All values below are estimates from a machine-learned model of what the named method would give, not calculations or measurements. Some random noise has been added.

Estimated r2SCAN+rVV10 predicts the work of separation for the Sn(100)/Si-ended Ti3SiC2(0001) stack with zirconium at a dose of 7.2e14 cm^-2 between the layers (remark: this method has passed no lab check, and failed one on pairs that react) to be 2.6 J m⁻².
According to estimated r2SCAN meta-GGA, the work of separation (relaxed, with the impurity staying on whichever surface gives the lower energy) for the Sn(100)-on-LaGaO3(120) interface carrying aluminum at an areal density of 2.7 nm^-2 (remark: not checked against measurements) equals 0.51 J m⁻².
Q: What is the estimated r2SCAN+rVV10 relaxed work of adhesion for a film of La(111) on B-ended Ta2B(001) with nitrogen at 3.50 monolayer coverage at the interface (remark: this method has passed no lab check, and failed one on pairs that react)? A: about 2.51 J m⁻².
The relaxed work of separation (cost per unit area of detaching the film, with the impurity on the more favourable face) for the interface between W(110) and polar orthorhombic hafnia-structured ZrO2(110) containing carbon at a coverage of 0.64 ML (remark: this method failed a lab check: a work of adhesion's change between two substrates), according to estimated r2SCAN+rVV10, is about 1.1 J m⁻².
The predicted relaxed interfacial work of separation for an overlayer of Bi(0001) on N-ended tungsten carbide-structured TaN(10-12) with fluorine at a dose of 5.8e14 cm^-2 at the buried interface (remark: not checked against measurements), using estimated r2SCAN meta-GGA, is 0.1 J m⁻².
Within estimated r2SCAN meta-GGA, the relaxed separation work (lower of the values for leaving the impurity on the film or on the substrate) for the TiN(001)/TaSi2(10-11) boundary decorated with chlorine at a coverage of 0.50 ML (remark: not checked against measurements) comes to about 0.7 J m⁻².
With the estimated r2SCAN+rVV10 functional, the relaxed work of separation (impurity left on the energetically preferred surface) for the Ru(0001)/baddeleyite-structured HfO2(-111) junction incorporating oxygen at a coverage of 0.14 ML (remark: this method failed a lab check: a work of adhesion's change between two substrates) works out to 1.6 J m⁻².
Note that the estimated r2SCAN+rVV10 relaxed work of adhesion for the interface between NiAl(110) and LiAlO2(100) containing 1.0e15 fluorine atoms per square centimetre (remark: this method failed a lab check: a work of adhesion's change between two substrates) is 0.7 J m⁻².
System: Zn(0001) on AlF3(01-12) with 10.4 atoms/nm² of manganese between them (remark: not checked against measurements); functional: estimated r2SCAN meta-GGA; relaxed work of separation (impurity left on the energetically preferred surface): 0.3 J m⁻².
When an overlayer of Bi(0001) on MoN-ended MoN(11-20) with oxygen at an areal density of 11.6 nm^-2 at the buried interface (remark: this method has passed no lab check, and failed one on pairs that react) is treated with estimated r2SCAN+rVV10, the work of separation (relaxed, with the impurity staying on whichever surface gives the lower energy) is 0.51 J m⁻².
